Estimates, from a fitted model

For each compound: ML-estimated thermal conductivity λ [W/m·K]; ML-estimated bulk modulus [gigapascals]; ML-estimated Debye temperature [kelvin]
Sr0.99Zn0.01CO3 | 1.26 62 412
Sr2Li2Zr2TeO10 | 1.96 120 498
Nd6CoSb2 (neodymium cobalt antimonide) | 1.86 53 200
PtSe | 11.3 104 192
ZnS3 | 2.25 29.8 272
ReF2 | 13.1 113 287
CuTiO3 (copper titanium oxide) | 4.08 90 451
Ba4Cd4HN5 | 1.75 54 230